Surrogate-model predictions

| Compound | Space group | Case | Theory | Remark | Result |
|---|---|---|---|---|---|
| monoclinic hafnia | P2_1/c | complex of a scandium-on-hafnium substitution and a silicon-on-hafnium substitution | surrogate HSE06 | - | pairing energy for Fermi level at the conduction band minimum (energy cost of separating the pair) -0.19 eV |
| 4H-silicon carbide | P6_3mc | complex of a vacancy on the carbon sublattice and an interstitial chromium atom | ML-estimated HSE06 | shallow levels aren't counted | (+/0) donor level above the valence band 1.56 eV |